A (010)-oriented surface of monoclinic intermetallic Nb2V5Mo5 (No. 13) was studied in ML-DFT-r2SCAN, where its vacuum work function equals 4.60 eV.

Within ML-DFT-r2SCAN, a (331)-oriented surface of orthorhombic intermetallic Mn5ZrNi3 (No. 63) is found to have a vacuum work function of 3.97 eV.

Within ML-DFT-r2SCAN, a (0001)-oriented surface of trigonal Rh10SnFeBeMn6 (No. 164) is found to have a vacuum work function of 4.53 eV.

A (10-11)-oriented surface of hexagonal intermetallic SrNi (No. 194) was studied in ML-r²SCAN+rVV10, where its vacuum work function equals 2.71 eV.

A (101)-oriented surface of tetragonal CoGaHf3LaN4 (No. 129) was studied in ML-DFT (LDA), where its vacuum work function equals 3.27 eV.

Within ML-DFT-r2SCAN, the (001) surface of Hf2OsN2 (I4/mmm) is found to have a vacuum work function of 2.39 eV.

Within ML-DFT-r2SCAN, a (170)-oriented surface of orthorhombic samarium nickel carbide (Sm5Ni3C) (No. 63) is found to have a vacuum work function of 2.92 eV.

Within ML-DFT-r2SCAN, a (100)-oriented surface of orthorhombic calcium thulium magnesium sulfide (CaTm5MgS8) (No. 36) is found to have a vacuum work function of 2.69 eV.

A (213)-oriented surface of tetragonal Pd2Si (dipalladium silicide) (No. 139) was studied in ML-DFT-r2SCAN, where its vacuum work function equals 4.74 eV.

A (10-12)-oriented surface of hexagonal molybdenum zirconium nitride (MoZrN2) (No. 194) was studied in ML-DFT-r2SCAN, where its vacuum work function equals 3.65 eV.

Within ML-DFT-r2SCAN, the (102) surface of Ti4NiSi (P4/mcc) is found to have a vacuum work function of 3.82 eV.

Within ML-DFT-r2SCAN, the (21-31) surface of Ca2AuAs2 (P-6m2) is found to have a vacuum work function of 3.76 eV.

A (0001)-oriented surface of hexagonal intermetallic Ga3Sc (No. 194) was studied in ML-DFT-r2SCAN, where its vacuum work function equals 4.21 eV.

Within ML-DFT-r2SCAN, a (11-20)-oriented surface of rhombohedral intermetallic CoPt6W2 (No. 160) is found to have a vacuum work function of 5.21 eV.

A (10-12)-oriented surface of trigonal hafnium chromium carbide (HfCr3C2) (No. 164) was studied in ML-DFT-r2SCAN, where its vacuum work function equals 3.96 eV.

A (321)-oriented surface of triclinic Co3BeMnLu2Si8 (No. 1) was studied in ML-DFT-r2SCAN, where its vacuum work function equals 4.33 eV.

The (100) surface of Sc3GeO (P4/mbm) was studied in ML-DFT-r2SCAN, where its vacuum work function equals 2.79 eV.

A (01-15)-oriented surface of rhombohedral intermetallic Zr2PdIn3 (No. 166) was studied in ML-DFT-r2SCAN, where its vacuum work function equals 4.11 eV.

Within ML-r²SCAN+rVV10, a (01-12)-oriented surface of rhombohedral barium yttrium telluride (Ba2Y2Te3) (No. 166) is found to have a vacuum work function of 2.60 eV.

Within ML-r²SCAN+rVV10, a (001)-oriented surface of monoclinic tungsten nickel phosphide (WNi3P4) (No. 11) is found to have a vacuum work function of 5.18 eV.

Within ML-DFT-r2SCAN, the (221) surface of Ti2MoGe2 (P4/mbm) is found to have a vacuum work function of 4.36 eV.

Within ML-DFT-r2SCAN, a (100)-oriented surface of orthorhombic intermetallic Y3Ga2Al (No. 62) is found to have a vacuum work function of 3.47 eV.

The (011) surface of MoMn2B4 (Immm) was studied in ML-DFT-r2SCAN, where its vacuum work function equals 4.32 eV.

Within ML-DFT-r2SCAN, a (10-14)-oriented surface of rhombohedral actinium gallium telluride (Ac2Ga2Te) (No. 166) is found to have a vacuum work function of 3.17 eV.